Estimated by a model fitted to DFT

We ran ML-predicted HSE06 on a complex of a Si atom occupying an O lattice site and vanadium at an interstitial site in rutile TiO2 (remark: shallow levels aren't counted) and found that its transition level above valence band (+2/+1) is 2.44 eV.
When a complex of a Sb atom occupying a B lattice site and a Ti atom occupying a B lattice site (SbB–TiB) in h-BN is calculated with ML-HSE06 (remark: shallow levels aren't counted), the transition level above valence band (+2/+1) is 1.73 eV.
We ran estimated HSE06 on a complex of a substitutional Al atom and a substitutional Nb atom (AlC–NbC) in cubic diamond (C) (remark: shallow levels aren't counted) and found that its transition level above valence band (-1/-2) is 5.21 eV.
We ran surrogate HSE06 on Ba on Hf's site next to a vacancy of Hf in monoclinic HfO2 (P21/c) (remark: shallow levels aren't counted) and found that its transition level above valence band (-2/-4) is 2.4 eV.
We ran ML-predicted HSE06 on a complex of a Ti atom occupying a Be lattice site and a vacant Be site (TiBe–VBe) in wurtzite BeO (No. 186) (remark: shallow levels aren't counted) and found that its transition level above valence band (+2/+1) is 0.53 eV.
We ran estimated HSE06 on a gallium divacancy (VGa–VGa) in wurtzite GaN (No. 186) (remark: shallow levels aren't counted) and found that its transition level above valence band (+2/+1) is 0.35 eV.
When a complex of a S atom occupying a P lattice site and a vacant P site (SP–VP) in 3C-GaP is calculated with ML-estimated HSE06 (remark: shallow levels aren't counted), the transition level above valence band (+2/0) is 0.78 eV.
When a complex of a C atom occupying a La lattice site and F at an interstitial site (C_La–F_i) in A-type La2O3 is calculated with surrogate HSE06 (remark: shallow levels aren't counted), the transition level above valence band (+2/+1) is 0.74 eV.
When a complex of a substitutional Ag atom and Cu at an interstitial site (Ag_Si–Cu_i) in Si-I is calculated with estimated HSE06 (remark: shallow levels aren't counted), the transition level above valence band (0/-1) is 0.75 eV.
We ran ML-predicted HSE06 on a complex of a Zn atom occupying a W lattice site and a Zr atom occupying a W lattice site (ZnW–ZrW) in 2H-WSe2 (No. 194) (remark: shallow levels aren't counted) and found that its transition level above valence band (0/-1) is 0.14 eV.
We ran estimated HSE06 on a complex of an Al atom occupying a Mo lattice site and a vacant S site (AlMo–VS) in 2H-MoS2 (No. 194) (remark: shallow levels aren't counted) and found that its transition level above valence band (-2/-3) is 1.22 eV.
When a complex of a Be atom occupying a Zr lattice site and a W atom occupying a Hf lattice site (BeZr–WHf) in HfZrO4 (No. 7) (modeled as an ordered alloy) is calculated with surrogate HSE06 (remark: shallow levels aren't counted), the transition level above valence band (+2/+1) is 0.97 eV.
We ran ML-predicted HSE06 on a complex of a Si-on-Ge antisite and a vacant Ge site (SiGe–VGe) in zinc-blende SiGe (modeled as an ordered alloy) (remark: shallow levels aren't counted) and found that its transition level above valence band (+1/0) is 0.03 eV.
We ran surrogate HSE06 on a complex of a S atom occupying an O lattice site and a Sb atom occupying a Ge lattice site (SO–SbGe) in rutile GeO2 (No. 136) (remark: shallow levels aren't counted) and found that its transition level above valence band (+5/+3) is 0.21 eV.
When a complex of an Al atom occupying a Ti lattice site and a Ba atom occupying a Ti lattice site (AlTi–BaTi) in tetragonal SrTiO3 (No. 140) is calculated with estimated HSE06 (remark: shallow levels aren't counted), the transition level above valence band (-1/-3) is 1.57 eV.
We ran ML-HSE06 on Mo on W's site next to Sr on W's site in 2H-WS2 (P63/mmc) (remark: shallow levels aren't counted) and found that its transition level above valence band (0/-1) is 0.43 eV.
When a complex of H at an interstitial site and Mn at an interstitial site (H_i–Mn_i) in zinc-blende ZnS (No. 216) is calculated with estimated HSE06 (remark: shallow levels aren't counted), the transition level above valence band (+1/0) is 1.69 eV.
We ran ML-predicted HSE06 on Nb on In's site next to interstitial In in zinc-blende InP (F-43m) (remark: shallow levels aren't counted) and found that its transition level above valence band (+3/+1) is 0.63 eV.
When a complex of a Cl atom occupying an O lattice site and a Hf atom occupying a Zr lattice site (ClO–HfZr) in monoclinic ZrO2 is calculated with estimated HSE06 (remark: shallow levels aren't counted), the transition level above valence band (+1/0) is 4.77 eV.
When a complex of a Ti atom occupying a Si lattice site and a native C interstitial (Ti_Si–C_i) in 4H-SiC is calculated with ML-estimated HSE06 (remark: shallow levels aren't counted), the transition level above valence band (0/-1) is 2.22 eV.
We ran ML-predicted HSE06 on Cl on N's site next to O on N's site in Si2N2O (Cmc21) (remark: shallow levels aren't counted) and found that its transition level above valence band (-1/-3) is 6.15 eV.
We ran ML-estimated HSE06 on a complex of an Al atom occupying a Si lattice site and an As atom occupying a Si lattice site (AlSi–AsSi) in hafnon (HfSiO4) (remark: shallow levels aren't counted) and found that its transition level above valence band (+1/0) is 0.38 eV.
When a complex of a Lu atom occupying a Zn lattice site and H at an interstitial site (Lu_Zn–H_i) in wurtzite ZnO (No. 186) is calculated with surrogate HSE06 (remark: shallow levels aren't counted), the transition level above valence band (+2/0) is 2.45 eV.
We ran ML-estimated HSE06 on a complex of a K atom occupying a Ga lattice site and a Zr atom occupying a Ga lattice site (KGa–ZrGa) in ZB GaAs (remark: shallow levels aren't counted) and found that its transition level above valence band (0/-1) is 0.32 eV.
We ran surrogate HSE06 on a complex of a Be atom occupying an Al lattice site and a Be atom occupying an Al lattice site (BeAl–BeAl) in corundum (Al2O3) (remark: shallow levels aren't counted) and found that its transition level above valence band (+2/+1) is 0.52 eV.
We ran ML-predicted HSE06 on Se on O's site next to Se on O's site in cubic Sc2O3 (Ia-3) (remark: shallow levels aren't counted) and found that its transition level above valence band (-1/-2) is 5.59 eV.
When a complex of a Zr atom occupying a Si lattice site and Li at an interstitial site (Zr_Si–Li_i) in β-Si3N4 is calculated with estimated HSE06 (remark: shallow levels aren't counted), the transition level above valence band (-2/-3) is 5.63 eV.
When Ti on In's site next to interstitial Cu in bixbyite In2O3 (Ia-3) is calculated with estimated HSE06 (remark: shallow levels aren't counted), the transition level above valence band (+3/+2) is 1.08 eV.
We ran ML-estimated HSE06 on a complex of a Mn atom occupying an Al lattice site and a Ti atom occupying an Al lattice site (MnAl–TiAl) in wurtzite AlN (remark: shallow levels aren't counted) and found that its transition level above valence band (+1/0) is 1.69 eV.
We ran ML-estimated HSE06 on a complex of a Hf atom occupying a Ga lattice site and a Zr atom occupying a Ga lattice site (HfGa–ZrGa) in cubic GaSb (remark: shallow levels aren't counted) and found that its transition level above valence band (+2/0) is 0.68 eV.
When a complex of an Ag atom occupying a Si lattice site and an Y atom occupying a Si lattice site (AgSi–YSi) in α-quartz SiO2 (No. 154) is calculated with ML-estimated HSE06 (remark: shallow levels aren't counted), the transition level above valence band (0/-1) is 1.92 eV.
When Ga on Se's site next to Y on Zn's site in zinc-blende ZnSe (F-43m) is calculated with ML-HSE06 (remark: shallow levels aren't counted), the transition level above valence band (+2/+1) is 0.21 eV.